Values estimated by a neural network for possibly hypothetical materials (not calculations).

crystal; space group; case; functional; remark; result
Pb2PO4I; P21/c; -; ML-r2SCAN; -; E_form -1.81 eV per atom
crystalline Hf3WC4/Al2O3 interface, interfacial oxygen 7 nm⁻²; -; -; ML-r2SCAN; a learned potential made the glass; unrelaxed interfacial separation energy per unit area 1.88 J/m2
ordered ScIn0.5Al0.5Se1.5Te0.5; P1; at 300 kelvin; ML-r2SCAN; -; κ_lat without phonon-isotope scattering 0.99 W m-1 K-1
AlxGa1−xN (x = 0.625)/In0.125Al0.3125Ga0.5625N heterojunction, strained to ZnO (0001); -; -; ML-HSE06+SOC; this method failed a lab check; conduction band discontinuity ΔEc (positive if higher in the second layer) -0.69 eV
PbTiO3/LaScO3 on BiGaO3(001); -; -; an ML model of a dielectric-dependent hybrid+SOC; this method failed a lab check; valence band discontinuity ΔEv (positive if higher in the first layer) 1.05 eV
Ti2KH2F11; P-1; -; ML-r²SCAN and HSE06; -; electronic dielectric constant 2.05
Ni2PtIn; P4/mmm; -; ML-r2SCAN; -; plasma energy ħω_p (r2SCAN) 4.46 eV
Fe4Cu3NaO12; Im-3; -; ML-HSE06; -; predicted bandgap energy 0.00 eV
hexagonal AuSn (10-11)/cubic CdF2 (111) interface, lattice match 3; -; -; ML-r²SCAN+rVV10 with HSE06 band edges; this method failed a lab check; n-type barrier height 0.48 eV
AsAl2; Pnma; -; ML-r2SCAN; -; E_form -0.16 eV per atom
glassy Ge50Se14Te36; -; -; ML-HSE06; a learned potential made the glass; predicted Eg excluding tail states 1.34 eV
amorphous Sb20Ag18Ge11Te51; -; -; ML-r²SCAN+rVV10; a learned potential made the glass; E 28.5 GPa